Task: estimate the ML-r²SCAN+rVV10 result for KAs4O6V (P6/mmm).
Answer: electron effective mass 2.40 m₀